Within ML-r2SCAN+rVV10, amorphous Ti42Ni41Si17 oxide (remark: a learned potential made the glass) is found to have an energy of formation of -2.71 eV per atom.
a-P2Ti83Zn15 was studied in ML-DFT (r2SCAN) (remark: a learned potential made the glass), where its energy of formation equals -0.02 eV per atom.
non-crystalline Ga31Ge28Se41 was studied in ML-r2SCAN+rVV10 (remark: a learned potential made the glass), where its energy of formation equals -0.31 eV per atom.
amorphous In35Te6Se59 was studied in ML-r2SCAN+rVV10 (remark: a learned potential made the glass), where its energy of formation equals -0.51 eV per atom.
non-crystalline Y0.77Si0.23O1.615 was studied in ML-r2SCAN+rVV10 (remark: a learned potential made the glass), where its energy of formation equals -3.67 eV per atom.
non-crystalline Si0.93Zr0.07OxNy (N/(N+O) = 0.17) was studied in ML-r2SCAN+rVV10 (remark: a learned potential made the glass), where its energy of formation equals -2.62 eV per atom.
non-crystalline As6In53Se16Te25 was studied in ML-r2SCAN+rVV10 (remark: a learned potential made the glass), where its energy of formation equals -0.29 eV per atom.
Within ML-r2SCAN+rVV10, non-crystalline As9Se73Te18 (remark: a learned potential made the glass) is found to have an energy of formation of 0.08 eV per atom.
amorphous In51Zn27S22 oxide was studied in ML-r2SCAN+rVV10 (remark: a learned potential made the glass), where its energy of formation equals -1.86 eV per atom.
non-crystalline As11Sb28Se61 was studied in ML-r2SCAN+rVV10 (remark: a learned potential made the glass), where its energy of formation equals -0.13 eV per atom.
non-crystalline C0.83B0.09H0.08 (density 2.909 g/cm³) was studied in ML-r2SCAN+rVV10 (remark: a learned potential made the glass), where its energy of formation equals 0.55 eV per atom.
non-crystalline Ag18Se82 was studied in ML-r2SCAN+rVV10 (remark: a learned potential made the glass), where its energy of formation equals 0.07 eV per atom.
Within ML-r2SCAN+rVV10, non-crystalline In0.74Si0.1Zn0.1Ge0.06O1.53 (remark: a learned potential made the glass) is found to have an energy of formation of -1.90 eV per atom.
Within ML-r2SCAN+rVV10, non-crystalline Ti0.84Al0.16O1.92 (remark: a learned potential made the glass) is found to have an energy of formation of -3.28 eV per atom.
Within ML-r2SCAN+rVV10, non-crystalline Ni14Sb19Te67 (remark: a learned potential made the glass) is found to have an energy of formation of -0.02 eV per atom.
amorphous Si90Al10 oxynitride with 25% N was studied in ML-r2SCAN+rVV10 (remark: a learned potential made the glass), where its energy of formation equals -2.42 eV per atom.
Within ML-DFT (r2SCAN), amorphous Cu54Y46 (remark: a learned potential made the glass) is found to have an energy of formation of -0.14 eV per atom.
Within ML-r2SCAN+rVV10, non-crystalline Zn0.69Sn0.19Al0.12O1.25 (remark: a learned potential made the glass) is found to have an energy of formation of -1.82 eV per atom.
non-crystalline Hf0.94B0.06OxNy (N/(N+O) = 0.56) was studied in ML-r2SCAN+rVV10 (remark: a learned potential made the glass), where its energy of formation equals -2.52 eV per atom.
Within ML-r2SCAN+rVV10, amorphous As31Se69 (remark: a learned potential made the glass) is found to have an energy of formation of 0.00 eV per atom.
amorphous Hf71Y23Zr6 oxide was studied in ML-r2SCAN+rVV10 (remark: a learned potential made the glass), where its energy of formation equals -3.77 eV per atom.
Within ML-DFT (r2SCAN), a-B7Cr74Si8Zr11 (remark: a learned potential made the glass) is found to have an energy of formation of 0.26 eV per atom.
non-crystalline As17Ga31Se52 was studied in ML-r2SCAN+rVV10 (remark: a learned potential made the glass), where its energy of formation equals -0.43 eV per atom.
Within ML-r2SCAN+rVV10, amorphous Sn58Zn36Zr6 oxide (remark: a learned potential made the glass) is found to have an energy of formation of -1.83 eV per atom.